Throughout this document, values are a machine-learned model's estimates of what the named functional would produce, not calculations or measurements. Some random noise has been added.

For Sb occupying one Ge site located at the Ge(110)/Zr3Si2 boundary (remark: an idealized interface), the minimum segregation energy (interface minus semiconductor interior, at the most favourable site) at the surrogate r2SCAN level of theory is -1.0 eV.
Q: What is the surrogate r2SCAN segregation energy (best interface site versus semiconductor bulk, negative values favour pile-up) for an interface between Sn (white tin) and Ge(111) containing substitutional B (remark: an idealized interface)? A: about -0.2 eV.
The dopant segregation energy (positive if the dopant prefers the semiconductor interior to every interface site) that surrogate r2SCAN assigns to a single Si atom replacing Ge in the interfacial region of amorphous Ga2O3/Ge(001) (remark: an idealized interface; a learned potential made the glass) is -1.9 eV.
The short answer is that the surrogate r2SCAN interfacial dopant segregation energy for an extra vanadium atom between lattice sites at the buried interface of Er3Si5-covered Si(110) (remark: an idealized interface) is about -2.2 eV.
In this work, the best-site segregation energy for the Mg-on-Si substitution at an interface site in the Be5Au/Si(001) stack (remark: an idealized interface) at the surrogate r2SCAN level is about -2.3 eV.
With exchange and correlation described by surrogate r2SCAN, the segregation energy (negative when the best interface site is more stable than a site inside the semiconductor) for one Mo atom in an interstitial position at the amorphous Y0.8Sr0.2O1.4/Si(001) interface (remark: an idealized interface; a learned potential made the glass) is -0.17 eV.
Based on surrogate r2SCAN, the interfacial dopant segregation energy for one Na atom in an interstitial position at the junction of Ta5Si3 and SiGe(001) (remark: an idealized interface) is estimated at about -1.5 eV.
The surrogate r2SCAN number for the segregation energy (minimum dopant energy over interface sites minus its energy within the semiconductor) of one Mg atom in place of a host Si atom at the buried interface of BeAu-covered Si(111) (remark: an idealized interface) is -1.7 eV.
For an interstitial Cu atom at the buried interface of Zn-covered Si(001) (remark: an idealized interface), surrogate r2SCAN gives the segregation energy (dopant energy at the best interface site minus that inside the semiconductor) as -1.6 eV.
The surrogate r2SCAN data give the segregation energy (negative when the best interface site is more stable than a site inside the semiconductor) for the Pb/Ge(001) interface with P at a site normally held by Ge (remark: an idealized interface) as -1.5 eV.
As for a single N atom replacing Ge placed at the amorphous HfO2-on-Ge(001) interface (remark: an idealized interface; a learned potential made the glass), the energy of segregation (dopant at the optimal interface site minus dopant in the semiconductor) with surrogate r2SCAN comes out at -1.2 eV.
Based on surrogate r2SCAN, the segregation energy (negative when the best interface site is more stable than a site inside the semiconductor) for the O_i defect located at the Si(111)/Mo8P5 boundary (remark: an idealized interface) is estimated at -0.95 eV.
For the segregation energy (best interface site versus semiconductor bulk, negative values favour pile-up) of a substitutional P atom at the boundary between Si(110) and a film of In (remark: an idealized interface), surrogate r2SCAN yields about -1.1 eV.
Using surrogate r2SCAN, we find that the segregation energy (dopant energy at the best interface site minus that inside the semiconductor) for a substitutional Sb atom at the V3Ge/Si(111) interface (remark: an idealized interface) is -0.63 eV.
The value we adopt for the surrogate r2SCAN best-site segregation energy (interface minus semiconductor interior) of the Cu_i defect at the buried interface of HfRu-covered Si(001) (remark: an idealized interface) is -1.07 eV.
For one Ga atom in place of a host Si atom at the interface between ErSb and Si(110) (remark: an idealized interface), the segregation energy (energy change on moving the dopant from inside the semiconductor to its most stable interface site) expected from surrogate r2SCAN is -0.9 eV.
The surrogate r2SCAN prediction for the energy of segregation (dopant at the optimal interface site minus dopant in the semiconductor) of a single Al interstitial at the buried interface of Sr5Ge3-covered Si(110) (remark: an idealized interface) is -2.39 eV.
